Estimates from a network trained on simulations (not simulated directly):

[ML-HSE06 + spin-orbit coupling] interface of InGaAs (In content 50%) with In0.9375Ga0.0625As0.3125P0.6875 on AlSb(110) (remark: this method failed a lab check): band offset VBM(In0.5Ga0.5As) − VBM(In0.9375Ga0.0625As0.3125P0.6875) = 0.27 eV
[ML-HSE06 + spin-orbit coupling] Hg0.5Mg0.5Te/CdS0.25Te0.75 on CdTe(001) (remark: this method failed a lab check): band offset VBM(Hg0.5Mg0.5Te) − VBM(CdS0.25Te0.75) = 0.01 eV
[ML-HSE06 + spin-orbit coupling] interface of SiGe (Ge content 75%) with SiSn (Sn content 6.25%) on Ge(001) (remark: this method failed a lab check): band offset VBM(Si0.25Ge0.75) − VBM(Si0.9375Sn0.0625) = 0.30 eV
[ML-HSE06 + spin-orbit coupling] Hg0.1875Cd0.0625Mg0.75S0.875Se0.125/Si0.46875Ge0.40625Sn0.125 on ZnS0.125Se0.875(001) (remark: this method failed a lab check): band offset VBM(Hg0.1875Cd0.0625Mg0.75S0.875Se0.125) − VBM(Si0.46875Ge0.40625Sn0.125) = -2.07 eV
[ML-HSE06 + spin-orbit coupling] interface of GaAsSb (Sb content 37.5%) with GaAsSb (Sb content 75%) on GaAs0.1875Sb0.8125(001) (remark: this method failed a lab check): band offset VBM(GaAs0.625Sb0.375) − VBM(GaAs0.25Sb0.75) = -0.06 eV
[ML-HSE06 + spin-orbit coupling] interface of AlGaAs (Al content 12.5%) with SiSn (Sn content 12.5%) on Ge(110) (remark: this method failed a lab check): band offset VBM(Al0.125Ga0.875As) − VBM(Si0.875Sn0.125) = -0.20 eV
[ML-HSE06 + spin-orbit coupling] interface of GaAs with In0.125Al0.6875Ga0.1875As on GaAs(001) (remark: this method failed a lab check): band offset VBM(GaAs) − VBM(In0.125Al0.6875Ga0.1875As) = 0.34 eV
[ML-HSE06 + spin-orbit coupling] interface of In0.4375Ga0.5625As0.625P0.375 with AlGaP (Al content 81.25%) on AlAs0.875Sb0.125(001) (remark: this method failed a lab check): band offset VBM(In0.4375Ga0.5625As0.625P0.375) − VBM(Al0.8125Ga0.1875P) = 0.56 eV
[ML-HSE06 + spin-orbit coupling] interface of AlAsSb (Sb content 62.5%) with InGaSb (In content 12.5%) on Zn0.125Mg0.875Se(110) (remark: this method failed a lab check): band offset VBM(AlAs0.375Sb0.625) − VBM(In0.125Ga0.875Sb) = -0.82 eV
[ML-HSE06 + spin-orbit coupling] interface of Zn0.5625Mg0.4375S0.8125Te0.1875 with GaAs on Si(001) (remark: this method failed a lab check): band offset VBM(Zn0.5625Mg0.4375S0.8125Te0.1875) − VBM(GaAs) = -1.15 eV
[ML-HSE06 + spin-orbit coupling] interface of InPSb (Sb content 31.25%) with InAlAs (In content 62.5%) on In0.375Ga0.625As(001) (remark: this method failed a lab check): band offset VBM(InP0.6875Sb0.3125) − VBM(In0.625Al0.375As) = 0.50 eV
[ML-HSE06 + spin-orbit coupling] interface of InAs with Al0.375Ga0.625As0.1875Sb0.8125 on GaSb(001) (remark: this method failed a lab check): band offset VBM(InAs) − VBM(Al0.375Ga0.625As0.1875Sb0.8125) = -0.38 eV
[ML-HSE06 + spin-orbit coupling] interface of InGaP (In content 87.5%) with InAsP (P content 43.75%) on GaAs(001) (remark: this method failed a lab check): band offset VBM(In0.875Ga0.125P) − VBM(InAs0.5625P0.4375) = -0.43 eV
[ML-HSE06 + spin-orbit coupling] interface of InGaP (In content 68.75%) with Al0.75Ga0.25As0.75Sb0.25 on GaAs(001) (remark: this method failed a lab check): band offset VBM(In0.6875Ga0.3125P) − VBM(Al0.75Ga0.25As0.75Sb0.25) = -0.46 eV
[ML-HSE06 + spin-orbit coupling] interface of Sn with InGaP (In content 81.25%) on GaAs(110) (remark: this method failed a lab check): band offset VBM(Sn) − VBM(In0.8125Ga0.1875P) = 1.03 eV
[ML-HSE06 + spin-orbit coupling] AlAs/Zn0.6875Mg0.3125Se on AlP(001) (remark: this method failed a lab check): band offset VBM(AlAs) − VBM(Zn0.6875Mg0.3125Se) = 0.72 eV
[ML-HSE06 + spin-orbit coupling] interface of AlAs with SiGe (Ge content 37.5%) on Ge(110) (remark: this method failed a lab check): band offset VBM(AlAs) − VBM(Si0.625Ge0.375) = -0.78 eV
[ML-HSE06 + spin-orbit coupling] interface of AlGaSb (Al content 31.25%) with AlGaSb (Al content 68.75%) on GaSb(001) (remark: this method failed a lab check): band offset VBM(Al0.3125Ga0.6875Sb) − VBM(Al0.6875Ga0.3125Sb) = 0.17 eV
[ML-HSE06 + spin-orbit coupling] Al0.9375Ga0.0625P/In0.625Ga0.375As0.125P0.875 on Al0.8125Ga0.1875As(001) (remark: this method failed a lab check): band offset VBM(Al0.9375Ga0.0625P) − VBM(In0.625Ga0.375As0.125P0.875) = -0.50 eV
[ML-HSE06 + spin-orbit coupling] interface of In0.5Al0.1875Ga0.3125As with In0.25Al0.25Ga0.5As on GaAs(001) (remark: this method failed a lab check): band offset VBM(In0.5Al0.1875Ga0.3125As) − VBM(In0.25Al0.25Ga0.5As) = 0.10 eV
[ML-HSE06 + spin-orbit coupling] interface of In0.25Ga0.75As0.125Sb0.875 with InAsP (P content 50%) on GaSb(001) (remark: this method failed a lab check): band offset VBM(In0.25Ga0.75As0.125Sb0.875) − VBM(InAs0.5P0.5) = 0.68 eV
[ML-HSE06 + spin-orbit coupling] interface of AlP with InGaSb (In content 37.5%) on InAs(001) (remark: this method failed a lab check): band offset VBM(AlP) − VBM(In0.375Ga0.625Sb) = -1.16 eV
[ML-HSE06 + spin-orbit coupling] In0.0625Al0.125Ga0.8125N/Mg0.1875Zn0.8125O on GaN(0001) (remark: this method failed a lab check): band offset VBM(In0.0625Al0.125Ga0.8125N) − VBM(Mg0.1875Zn0.8125O) = 0.05 eV
[ML-HSE06 + spin-orbit coupling] interface of SiGe (Ge content 31.25%) with Si0.0625Ge0.84375Sn0.09375 on Ge(001) (remark: this method failed a lab check): band offset VBM(Si0.6875Ge0.3125) − VBM(Si0.0625Ge0.84375Sn0.09375) = -0.53 eV
[ML-HSE06 + spin-orbit coupling] Si0.78125Ge0.21875/Si on Ge(001) (remark: this method failed a lab check): band offset VBM(Si0.78125Ge0.21875) − VBM(Si) = 0.10 eV
[ML-HSE06 + spin-orbit coupling] interface of GaAsSb (Sb content 62.5%) with Al0.6875Ga0.3125As0.3125Sb0.6875 on InP(001) (remark: this method failed a lab check): band offset VBM(GaAs0.375Sb0.625) − VBM(Al0.6875Ga0.3125As0.3125Sb0.6875) = 0.23 eV
[ML-HSE06 + spin-orbit coupling] interface of MgZnO (Mg content 31.25%) with AlGaN (Al content 31.25%) on In0.375Ga0.625N(0001) (remark: this method failed a lab check): band offset VBM(Mg0.3125Zn0.6875O) − VBM(Al0.3125Ga0.6875N) = -0.14 eV
[ML-HSE06 + spin-orbit coupling] In0.3125Ga0.6875As0.9375P0.0625/Zn0.4375Cd0.1875Mg0.375S on InAs(001) (remark: this method failed a lab check): band offset VBM(In0.3125Ga0.6875As0.9375P0.0625) − VBM(Zn0.4375Cd0.1875Mg0.375S) = 1.48 eV
[ML-HSE06 + spin-orbit coupling] interface of SiGe (Ge content 81.25%) with Si0.46875Ge0.46875Sn0.0625 on Si(110) (remark: this method failed a lab check): band offset VBM(Si0.1875Ge0.8125) − VBM(Si0.46875Ge0.46875Sn0.0625) = 0.15 eV
[ML-HSE06 + spin-orbit coupling] interface of SiGe (Ge content 21.875%) with SiGe (Ge content 65.625%) on Ge(001) (remark: this method failed a lab check): band offset VBM(Si0.78125Ge0.21875) − VBM(Si0.34375Ge0.65625) = -0.22 eV
[ML-HSE06 + spin-orbit coupling] interface of ZnCdSe (Zn content 50%) with GaAsSb (Sb content 93.75%) on GaAs0.375Sb0.625(001) (remark: this method failed a lab check): band offset VBM(Zn0.5Cd0.5Se) − VBM(GaAs0.0625Sb0.9375) = -1.57 eV
[ML-HSE06 + spin-orbit coupling] interface of MgSe with AlAsSb (Sb content 50%) on InP(001) (remark: this method failed a lab check): band offset VBM(MgSe) − VBM(AlAs0.5Sb0.5) = -2.02 eV